Rough figures, taken from calculations and perturbed at random.

Note that the approximate HSE06 E(impurity in Si0.75Ge0.25) − E(impurity in Si) for substitutional B on Ge or Si sites at the Si0.75Ge0.25/Si(110) interface (impurity sheet density 1.19×10¹⁴ cm⁻²) (remark: the alloy is an ordered stand-in) is about -0.1 eV.
Approximate r2SCAN | S in place of Ge or Si at the interface of Si0.75Ge0.25 on Si(110) (1.19×10¹⁴ per cm²) (remark: the alloy is an ordered stand-in) | E(impurity in Si0.75Ge0.25) − E(impurity in Si) | about -0.3 eV
The entry for Te in place of Ge or Si at the interface of Si0.5Ge0.5 on Si(110) (1.19×10¹⁴ per cm²) (remark: the alloy is an ordered stand-in) records the approximate HSE06 E(impurity in Si0.5Ge0.5) − E(impurity in Si) as -0.1 eV.
Within approximate HSE06, the partition energy in AlN relative to GaN for substitutional O on the N site at the AlN/GaN(0001) interface (impurity sheet density 2.85×10¹⁴ cm⁻²) comes to 0.54 eV.
According to approximate r2SCAN, the partition energy in In0.25Ga0.75As relative to GaAs for an interstitial copper atom at the interface of In0.25Ga0.75As grown on (001)-oriented GaAs (impurity sheet density 1.56×10¹⁴ cm⁻²) equals -0.17 eV.
Approximate HSE06 predicts the partition energy in Al0.25Ga0.75As relative to GaAs for In in place of Al or Ga at the interface of Al0.25Ga0.75As on GaAs(001) (1.56×10¹⁴ per cm²) to be -0.05 eV.
[approximate HSE06] The partition energy in Al0.25Ga0.75N relative to GaN for substitutional P on the N site at the Al0.25Ga0.75N/GaN(0001) interface (impurity sheet density 2.85×10¹⁴ cm⁻²) is about 0.3 eV.
We consider N in place of Ge or Si at the interface of Si0.75Ge0.25 on Si(001) (1.69×10¹⁴ per cm²) (remark: another sort of site lies lower; the alloy is an ordered stand-in; a nearly equal site gives another shift), for which the approximate HSE06 E(impurity in Si0.75Ge0.25) − E(impurity in Si) is -0.16 eV.
Note on Se in place of N at the interface of Al0.25Ga0.75N on GaN(0001) (2.85×10¹⁴ per cm²): partition energy in Al0.25Ga0.75N relative to GaN with approximate r2SCAN is about 0.21 eV.
Turning to N in place of As at the interface of In0.25Ga0.75As on GaAs(001) (1.56×10¹⁴ per cm²), the approximate r2SCAN partition energy in In0.25Ga0.75As relative to GaAs amounts to about -0.2 eV.
At the approximate r2SCAN level, the E(impurity in Si0.75Ge0.25) − E(impurity in Si) for substitutional Mg on Ge or Si sites at the Si0.75Ge0.25/Si(110) interface (impurity sheet density 1.19×10¹⁴ cm⁻²) (remark: another sort of site lies lower; the alloy is an ordered stand-in) is -0.23 eV.
If you need the transfer energy from bulk Si to bulk Ge for Zn in place of Ge or Si at the interface of Ge on Si(001) (1.69×10¹⁴ per cm²), approximate r2SCAN gives about -0.9 eV.
With approximate r2SCAN, the partition energy in In0.5Ga0.5As relative to InP for an interstitial copper atom at the interface of In0.5Ga0.5As grown on (001)-oriented InP (impurity sheet density 1.43×10¹⁴ cm⁻²) is 0.0 eV.
